Estimates, from a fitted model

Columns: ML-estimated band gap [eV]; ML-estimated high-frequency dielectric constant; ML-estimated ΔH_f [eV/atom]; ML-estimated melting point [K]; ML-estimated dielectric constant
HoH5TeCO7 = 4.21 3.1 -1.58 790 8.5
K2Cs2TeI8 = 1.66 4.1 -1.08 670 7.7
ClS8Sb3Sr4 = 1.97 6.3 -1.44 1200 22.5
RbPr3GeO7 = 4.63 3.7 -3.12 1900 16.2
Rb2SeBr6 = 2.05 4.7 -1.03 880 8.7
Cd5TlCa2Sb5 = 0.32 16 -0.40 1000 27.1
C2BaW2O8 = 2.68 3.9 -2.01 1100 11.5
Ba3La2P4S16 [Pbcn] = 3.56 4.9 -1.42 1300 10.7